Properties predicted by machine learning for materials that may not exist.

Within ML-r2SCAN+D3, a-GeSbTe (atomic ratio Ge:Sb:Te = 9:17:74) (remark: a learned potential made the glass) is found to have an E_form of 0.05 eV atom⁻¹. Within ML-r2SCAN, a-La14.8Si15.2Y7O63 (remark: a learned potential made the glass) is found to have an E_form of -3.45 eV atom⁻¹.